Machine-learning estimates, not calculations

When hafnium interstitial migration in Si (+2 charge state) is calculated with ML-HSE06 hybrid DFT, the migration barrier is 2.02 eV.